## amorphous SiO2/HfO2 gate stack with 75% B–25% Hg oxide dipole layer
ML-r2SCAN results
remark: a learned potential made the glass; this method failed a lab check; the HfO2 is largely crystalline
threshold voltage shift: -0.57 V